Surrogate-model predictions

Rh(111) on PtIn$_{2}$(111)
functional: estimated r2SCAN+rVV10
W$_{sep}$: 2.74 J/m2

Pnma PtSi(100) on Pm-3n Mo3Ga(111)
functional: estimated r2SCAN+rVV10
W$_{sep}$: 4.53 J/m2